Approximate values from a learned model for possibly hypothetical materials

Compound & Symmetry & System & Functional & Surface formation energy [J m-2] \\
\hline
(013)-oriented ZrPtSc surface & Pnma, no. 62 & - & ML-DFT-LDA & 1.9 \\
AcSnSe3 & P21/c & (001) surface & ML-r2SCAN+rVV10 & 0.5 \\
(10-12)-oriented CaZrTeO6 surface & P312, no. 149 & - & ML-r2SCAN meta-GGA & 1.0 \\
Zn3Sn5Ga & I-4m2 & (105) surface & ML-r2SCAN meta-GGA & 0.6 \\
(0001)-oriented Fe3GaAl surface & R-3m, no. 166 & - & ML-r2SCAN meta-GGA & 1.7 \\
Ge2SiSe4 & P21/c & (001) surface & ML-r2SCAN+rVV10 & 0.2 \\
Sr2NiO2F2 & I4/mmm & (110) surface & ML-r2SCAN meta-GGA & 0.9 \\
(211)-oriented La2InZn surface & Fm-3m, no. 225 & - & ML-r2SCAN meta-GGA & 0.9 \\
(011)-oriented Zn3Te2S surface & Pmma, no. 51 & - & ML-r2SCAN meta-GGA & 0.3 \\
RaZn7Te8 & P3m1 & (11-22) surface & ML-r2SCAN meta-GGA & 0.3 \\
(103)-oriented ordered Ba0.5Sr0.5Ga2O2 surface & I-4m2, no. 119 & - & ML-r2SCAN meta-GGA & 0.6 \\
(010)-oriented Al7GeCAs7S32 surface & P1, no. 1 & - & ML-r2SCAN meta-GGA & 0.3 \\
(11-20)-oriented YBiP2 surface & P3m1, no. 156 & - & ML-r2SCAN+rVV10 & 0.8 \\
InBiSe2 & P2/m & (001) surface & ML-r2SCAN+rVV10 & 0.2 \\
TiAu2W & Fm-3m & (110) surface & ML-DFT (PBEsol) & 1.6 \\
Y2Mn2As7 & P4mm & (001) surface & ML-r2SCAN meta-GGA & 0.8 \\